SiO₂–Ga₂O₃–TiO₂ glass (90.5 mol% SiO₂, 5.3 mol% Ga₂O₃, 4.2 mol% TiO₂) by ML-r²SCAN (remark: a learned potential made the glass) => ΔE_f -2.9 eV/atom
C₁₀H₁₂N₂O₅ (P2₁, No. 4), (101) surface by ML-r²SCAN => surface energy σ 0.1 J/m^2
GaP–AlAs heterointerface, coherently strained to (110)-oriented In₀.₈₇₅Ga₀.₁₂₅As₀.₁₈₇₅P₀.₈₁₂₅ by ML-HSE06 + spin-orbit coupling (remark: this method failed a lab check) => VBM of GaP relative to AlAs 0.3 eV
Pt (Fm3̄m, No. 225), Te at infinite dilution by ML-r²SCAN => enthalpy of solution from the pure element 0.6 eV
I4̄2d SiO₂(001) covered by Pnnm FeP₂(101) by ML-r2SCAN+rVV10 with HSE06 band edges => VBM of FeP₂ relative to SiO₂ 3.5 eV
C16H14ClNO4 (P-1), at 300 K by ML-r2SCAN+rVV10 => phonon thermal conductivity of the isotopically pure crystal 1.5 W m⁻¹ K⁻¹
strontium cadmium oxide SrCd₅O₆ (C2/m, No. 12), (131) surface, from the bulk band edges by ML-HSE06 => IP 5.2 eV
crystalline MgYN₂–amorphous HfSiO₄ interface by ML-r²SCAN (remark: a learned potential made the glass; this method failed a lab check) => effective work function 3.9 eV